Machine-learning estimates, not calculations

We ran ML-r2SCAN+rVV10 on Fd-3m LiZn(100) on Im-3m Nb(110) and found that its work of separation is 2.3 J/m².
When a cubic PtIn₂(111)/hexagonal Hf₅Ge₃(0001) junction is calculated with ML-r2SCAN+rVV10, the work of separation is 3.2 J/m².
We ran ML-r2SCAN+rVV10 on Pm-3n Mo3Si(111) on R3m ZrCl2(0001) (remark: this method failed a lab check: work of separation) and found that its work of separation is 0.6 J/m².
When a trigonal Ti₃O(10-10)/cubic FeNi₃(100) junction is calculated with ML-r2SCAN+rVV10, the work of separation is 4.8 J/m².
When a tetragonal WSi₂(001)/cubic LaPd₃(100) junction is calculated with ML-r2SCAN+rVV10, the work of separation is 4.1 J/m².
When a hexagonal Zr₅Al₃C(10-10)/orthorhombic TlI(010) junction is calculated with ML-r2SCAN+rVV10 (remark: this method failed a lab check: work of separation), the work of separation is 0.7 J/m².
We ran ML-r2SCAN+rVV10 on a hexagonal Mg(0001)/cubic K₂Se(111) junction (remark: this method failed a lab check: work of separation) and found that its work of separation is 0.3 J/m².
When Pm-3m ScAl3(110) on Cmce LaOS(111) is calculated with ML-r2SCAN+rVV10 (remark: this method failed a lab check: work of separation), the work of separation is 1.6 J/m².
We ran ML-r2SCAN+rVV10 on a cubic Ta(110)/cubic LaH₂(111) junction and found that its work of separation is 2.2 J/m².
When Im-3m Na(110) on Fm-3m LaN(100) is calculated with ML-r2SCAN+rVV10 (remark: this method failed a lab check: work of separation), the work of separation is 0.4 J/m².
We ran ML-r2SCAN+rVV10 on a cubic LaPt₂(110)/cubic ZnTe(110) junction (remark: this method failed a lab check: work of separation) and found that its work of separation is 1.4 J/m².
We ran ML-r2SCAN+rVV10 on a cubic K(111)/rhombohedral HgIn(01-12) junction and found that its work of separation is 0.9 J/m².
When a hexagonal Y₅Ge₃(0001)/trigonal Ti₆O(0001) junction is calculated with ML-r2SCAN+rVV10, the work of separation is 2.9 J/m².
We ran ML-r2SCAN+rVV10 on a cubic Nb₃Te(100)/rhombohedral SrSn₂As₂(0001) junction and found that its work of separation is 1.9 J/m².
We ran ML-r2SCAN+rVV10 on a cubic NiSi₂(110)/tetragonal Bi₂O₂Se(103) junction (remark: this method failed a lab check: work of separation) and found that its work of separation is 1.1 J/m².
We ran ML-r2SCAN+rVV10 on a tetragonal CoPt(001)/cubic LaCd(100) junction and found that its work of separation is 3.7 J/m².
We ran ML-r2SCAN+rVV10 on a cubic Ti₃InN(100)/cubic ZnGa₂O₄(100) junction (remark: this method failed a lab check: work of separation) and found that its work of separation is 4 J/m².
When a cubic ZrW₂(110)/cubic Cs₂PbCl₆(110) junction is calculated with ML-r2SCAN+rVV10 (remark: this method failed a lab check: work of separation), the work of separation is 2 J/m².
We ran ML-r2SCAN+rVV10 on an orthorhombic CuTe(001)/tetragonal Co₂B(101) junction and found that its work of separation is 1.2 J/m².
When a cubic CuAu₃(110)/cubic Ca(111) junction is calculated with ML-r2SCAN+rVV10, the work of separation is 2.9 J/m².
We ran ML-r2SCAN+rVV10 on Fm-3m Rh(110) on Pnma Sr2Si(001) (remark: this method failed a lab check: work of separation) and found that its work of separation is 2.8 J/m².
When Pm-3m TmMg(100) on P42/nmc ZrO2(001) is calculated with ML-r2SCAN+rVV10 (remark: this method failed a lab check: work of separation), the work of separation is 2.7 J/m².
When I4/mmm K2MgH4(001) on I4mm BaSrTi2O6(110) [perovskite (100)] is calculated with ML-r2SCAN+rVV10, the work of separation is 1.7 J/m².
We ran ML-r2SCAN+rVV10 on P4/mmm TiAl(001) on P21/c TaON(11-1) (remark: this method failed a lab check: work of separation) and found that its work of separation is 3.8 J/m².